formula; theory; valence band offset of Na2S5 with respect to SiO2 [eV]
Na2S5(110)/trigonal SiO2(10-11) interface, fit 2; ML-r²SCAN+rVV10 with HSE06 band edges; 3.97